Neither calculated nor measured, every value below is a machine-learned model's estimate of what the named method would find. Some random noise has been added.

Density functional theory with ML-estimated r2SCAN+rVV10 puts the relaxed work of adhesion for Mo2B(101) (CuAl2 structure) covered first with 1/2 ML of C and then with Sn(100) (remark: this method has passed no lab check, and failed one on pairs that react) at 1.9 J/m².
The ML-estimated r2SCAN prediction for the impurity-modified work of separation of Rh(111)/ZrO2(-111) (baddeleyite structure) with Cr at 0.75 monolayer coverage between film and substrate (remark: not checked against measurements) is 1.8 J/m2.
In ML-estimated r2SCAN, the interfacial work of separation (both surfaces relaxed, impurity retained by the one that binds it more strongly) associated with the Ta(110)/C-ended antiperovskite-type Ti3AlC(111) stack with 2.8 Cl atoms per square nanometre between the layers (remark: not checked against measurements) is 2.7 J/m2.
What does ML-estimated r2SCAN give for the dopant segregation energy of one Bi atom in place of a host Si atom placed at the Zr5Ge3-on-SiGe(001) interface (remark: an idealized interface)? -1.82 eV.
According to ML-estimated r2SCAN+rVV10, the work of separation after relaxation for Cu3Au(111) on ZrO2(101) (tetragonal zirconia structure) with B at a coverage of 0.70 ML trapped beneath the film (remark: this method failed a lab check: a work of adhesion's change between two substrates) equals 1.50 J/m2.
The ML-estimated HSE06 binding energy (energy released when two neutral defects form a neutral pair) for a pair of adjacent defects in zinc-blende ZnTe comprising one Ru atom in place of a host Zn atom and a single N interstitial is about 3.2 eV.
Density functional theory with ML-estimated HSE06 puts the binding energy (cost of moving the two defects far apart, all species neutral) for Co at a site normally held by W adjacent to an interstitial Hf atom in WS2 (P63/mmc) at 3.6 eV.
For a monovacancy with one Ga and two P substituted in its first shell in Ge (remark: all defects neutral), we find the ML-estimated HSE06 cumulative binding energy to be 3.3 eV.
We report the ML-estimated r2SCAN interfacial work of separation (both surfaces relaxed, impurity retained by the one that binds it more strongly) for Al(111) on VB(101) (CrB structure) with 8.1 atoms/nm² of H where the two meet (remark: not checked against measurements) as 1.28 J/m2.
ML-estimated HSE06 predicts the pair binding strength (energy by which the neutral pair lies below its separate neutral constituents) for As occupying one O site paired with interstitial Cr at nearest-neighbour distance in anatase TiO2 to be about 2.6 eV.
For an interface holding 1/2 ML of Cr between Au(111) and B-ended W2B(001) (CuAl2 structure) (remark: not checked against measurements), the ML-estimated r2SCAN work of separation is 2.6 J/m².
If you need the defect-defect binding energy for C on the O sublattice immediately neighbouring one Sc atom in an interstitial position in tetragonal SrTiO3 (remark: all defects neutral), ML-estimated HSE06 gives about 3.5 eV.
For Ge occupying one Si site at the plane of contact between amorphous SiO1.22N0.52 and Si(001) (remark: an idealized interface; a learned potential made the glass), the ML-estimated r2SCAN interfacial segregation energy is 0.1 eV.
Entry for Au(001) bonded to CrB-type VB(111) with B at 0.17 monolayer coverage in between (remark: this method has passed no lab check, and failed one on pairs that react): ML-estimated r2SCAN+rVV10 relaxed separation energy per unit area = 2.97 J/m2.
This section concerns an interface holding Cl at a dose of 3.9e14 cm^-2 between Cr(110) and NaTaO3(001) (orthorhombic perovskite structure) (remark: this method failed a lab check: a work of adhesion's change between two substrates), whose relaxed film-substrate work of separation in ML-estimated r2SCAN+rVV10 is 0.7 J/m².
The relaxed separation energy per unit area obtained with ML-estimated r2SCAN for Ba(110) deposited over B at an areal density of 7.1 nm^-2 on Y-ended aluminium diboride-type YB2(11-21) (remark: not checked against measurements) is about 1.3 J/m².
We consider the Bi(0001)-on-ThO2(111) (fluorite structure) interface carrying B at 2.00 monolayer coverage (remark: not checked against measurements), for which the ML-estimated r2SCAN relaxed adhesion energy (work per area to split the interface, minimized over which surface keeps the impurity) is about 0.5 J/m2.
